Machine-learning estimates, not calculations

Crystal	Method	Remark	Work of separation [J/m²]
magnesium(0001) in contact with TaN-terminated tantalum nitride (10−11) (tungsten carbide structure)	ML-predicted r2SCAN+rVV10	this method has passed no lab check, and failed one on pairs that react	2.47
rhenium(0001) in contact with osmium dioxide (101) (rutile type)	ML-predicted r2SCAN+rVV10	this method has passed no lab check, and failed one on pairs that react	3.64
P-3m1 MgI2(0001) on Pm-3m BaZrO3(110)	ML-predicted r2SCAN+rVV10	-	0.27
orthorhombic BaAg2(112) covered by AuCu3-type TmIn3(110)	ML-predicted r2SCAN+rVV10	-	1.67
cation-ordered rock-salt lithium orthoniobate (110) covered by cubic cobalt monosilicide (110)	ML-predicted r2SCAN+rVV10	this method failed a lab check: work of separation	1.16
defect chalcopyrite zinc aluminum selenide (100) covered by hexagonal Ti2InN(0001)	ML-predicted r2SCAN+rVV10	this method failed a lab check: work of separation	2.13
hexagonal titanium(10-11) covered by delafossite PtCoO2(0001)	ML-predicted r2SCAN+rVV10	-	7.98
tetragonal nickel fluoride (101) covered by hexagonal molybdenum disulfide (0001)	ML-predicted r2SCAN+rVV10	-	0.31
cubic gallium phosphide (110) covered by cubic ScPt(110)	ML-predicted r2SCAN+rVV10	this method failed a lab check: work of separation	1.75
tetragonal thallium indium diselenide (110) covered by bcc niobium(100)	ML-predicted r2SCAN+rVV10	this method failed a lab check: work of separation	2.73
Fm-3m ZrB12(100) on I4/mmm TiGa3(001)	ML-predicted r2SCAN+rVV10	-	3.82
R3m GeTe(11-20) on R-3m B6P(10-11)	ML-predicted r2SCAN+rVV10	-	2.44
P-AuBr(001) covered by cubic MgAu(110)	ML-predicted r2SCAN+rVV10	this method failed a lab check: work of separation	0.44
hexagonal Nb4AlC3(0001) covered by tetragonal hafnium dihydride (112)	ML-predicted r2SCAN+rVV10	-	2.91
cubic calcium oxide (100) covered by fcc nickel(110)	ML-predicted r2SCAN+rVV10	this method failed a lab check: work of separation	1.01
orthorhombic BaAu2P4(001) covered by cubic strontium selenide (100)	ML-predicted r2SCAN+rVV10	-	0.55
ruthenium aluminide (110) in contact with N-terminated tantalum nitride (0001) (tungsten carbide structure)	ML-predicted r2SCAN+rVV10	this method has passed no lab check, and failed one on pairs that react	4.04
rock-salt potassium hydride (100) covered by cubic tantalum carbide (100)	ML-predicted r2SCAN+rVV10	this method failed a lab check: work of separation	0.68
cubic Cu3Au(110) covered by tetragonal Hf5Te4(110)	ML-predicted r2SCAN+rVV10	-	1.68
orthorhombic CaAg(001) covered by orthorhombic Ru2Si(100)	ML-predicted r2SCAN+rVV10	-	2.77
orthorhombic zinc orthostannate (100) [spinel (110)] covered by hexagonal aluminum diboride (10-12)	ML-predicted r2SCAN+rVV10	this method failed a lab check: work of separation	2.16
P63/mmc ScTe(10-13) on Pnma IrSi(010)	ML-predicted r2SCAN+rVV10	-	2.68
trigonal gallium phosphate (0001) covered by C40 niobium digermanide (0001)	ML-predicted r2SCAN+rVV10	this method failed a lab check: work of separation	2.23
Pmc21 AlInN2(010) [wurtzite (10-10)] on P63mc AlN(11-20)	ML-predicted r2SCAN+rVV10	-	1.76
cubic ZrRu(110) covered by tetragonal Ti5Si4(101)	ML-predicted r2SCAN+rVV10	-	3.7
orthorhombic BaSiN2(010) covered by trigonal silicon ditelluride (01-11)	ML-predicted r2SCAN+rVV10	this method failed a lab check: work of separation	0.52
cubic silicon(100) covered by hexagonal nickel antimonide (10-10)	ML-predicted r2SCAN+rVV10	this method failed a lab check: work of separation	1.81
P4/mmm SrNb4O6(001) on R-3m KDyS2(10-14)	ML-predicted r2SCAN+rVV10	this method failed a lab check: work of separation	1.28
I4/mmm In(110) on Cmc21 Ag2GeS3(110)	ML-predicted r2SCAN+rVV10	this method failed a lab check: work of separation	0.9
CsCl-type SmRh(110) covered by trigonal Ti6O(10-10)	ML-predicted r2SCAN+rVV10	-	3.38
lanthanum(111) in contact with Zr-terminated zirconium diboride (0001) (aluminium diboride type)	ML-predicted r2SCAN+rVV10	this method has passed no lab check, and failed one on pairs that react	2.65
tetragonal Ba4Sb2O(001) covered by orthorhombic InGaN2(010) [wurtzite (10-10)]	ML-predicted r2SCAN+rVV10	-	1.68